ScZn$_3$N$_3$ (space group P6$_3$/mmc) was studied in ML-r²SCAN, where its vibrational free energy at 1000 K equals -250 meV per atom. Within ML-r2SCAN+rVV10, Ga2Ag3Sb4At2Au (space group Cc) is found to have a vibrational free energy at 1000 K of -552 meV per atom. Within ML-r²SCAN, Sr$_2$SiS$_4$ (space group P2$_1$/m) is found to have a vibrational free energy at 1000 K of -361 meV per atom. Er2CuGa4O10 (space group P21/c) was studied in ML-r²SCAN, where its vibrational free energy at 1000 K equals -215 meV per atom. Within ML-r2SCAN+U, CaCoF$_4$ (space group I4$_1$md) is found to have a vibrational free energy at 1000 K of -298 meV per atom. Ba$_2$CoInO$_5$ (space group P2$_1$) was studied in ML-r2SCAN+U, where its vibrational free energy at 1000 K equals -314 meV per atom. Within ML-r2SCAN+U, MnSnO$_4$ (space group Imma) is found to have a vibrational free energy at 1000 K of -171 meV per atom. rubidium tetrathiotungstate (space group Pnma) was studied in ML-r2SCAN+rVV10, where its vibrational free energy at 1000 K equals -453 meV per atom. Within ML-r²SCAN, AgZnCr$_4$Te$_8$ (space group F$\bar{4}$3m) is found to have a vibrational free energy at 1000 K of -453 meV per atom. Within ML-r2SCAN+rVV10, NaIn$_3$As$_2$Se$_2$ (space group P$\bar{4}$m2) is found to have a vibrational free energy at 1000 K of -461 meV per atom. Within ML-r²SCAN, Ca$_3$Zn$_2$As$_4$ (space group P2/c) is found to have a vibrational free energy at 1000 K of -416 meV per atom. Ti$_7$CrN$_8$ (space group Fm$\bar{3}$m) was studied in ML-r²SCAN, where its vibrational free energy at 1000 K equals -165 meV per atom.